Machine-learning estimates, not calculations

[ML-HSE06] c-BN, La at a B site next to O replacing a N atom: energy released by the reaction La_B(0) + O_N(+1) → La_B–O_N(+1) = 1.47 eV